Machine-learning estimates, not calculations

ML-HSE06 predicts that Be substituting for Al paired with a Br_O substitution in α-Al2O3 has a binding energy of the complex formed via Be_Al(+1) + Br_O(+1) → Be_Al–Br_O(+2) of 1.46 eV.

surrogate HSE06 predicts that N on interstitial sites, q = -3 in CdTe (zinc-blende) has an energy barrier for diffusion (excluding formation) of 1.39 eV.

ML-HSE06 predicts that vanadium (V, which isn't a vacancy) on C's site next to interstitial C in C (Fd-3m) has a binding energy of the complex for vanadium_C^× + C_i^× ⇌ (vanadium_C–C_i)^× (isolated defects minus complex) of 3.48 eV.

ML-predicted HSE06 predicts that the nearest-neighbour configuration of the Si-on-Sc substitution and the Mn interstitial in cubic Sc2O3 (Ia-3) (remark: shallow levels aren't counted) has a ε(0/-1) − E_V of 5 eV.

ML-estimated HSE06 predicts that interstitial phosphorus diffusion in WSe2 (P63/mmc) (bulk 2H, charge -1) has a migration barrier of 1.14 eV.

ML-estimated r2SCAN gives Au_Ir–V_Ir pair in fcc Ir a migration barrier of 2.48 eV.

ML-predicted HSE06 predicts that the +2 state of substitutional Te on the N sublattice diffusing with a N vacancy in orthorhombic Si2N2O has a migration enthalpy of 4.67 eV.

ML-predicted HSE06 gives a Mg atom occupying a Si site paired with a Cu_i interstitial in alpha-quartz SiO2 (P3221) (remark: shallow levels aren't counted) a transition level above valence band (+2/+1) of 0.37 eV.